{"formula": "BaZrO3 (BZO)", "sg": "I4/mcm, tetragonal", "case": "fluorine-for-oxygen substitution", "xc": "ML-HSE", "remark": "further charges may be stable", "donor level (+1/0) below Ec [eV]": 0.00}
{"formula": "Sr4Hf3O10", "sg": "I4/mmm", "case": "V on Hf's site", "xc": "ML-r2SCAN with HSE06 band edges", "remark": "further charges may be stable", "donor level (+1/0) below Ec [eV]": 3.28}